Calculated results with some random noise added

monoclinic HfO2, S–W defect pair (S_O–W_Hf) / approximate HSE06 hybrid DFT (remark: a level of S_O–W_Hf may be missing) / binding energy (positive if they attract) (S_O(0) + W_Hf(0) → S_O–W_Hf(0)): 0.33 eV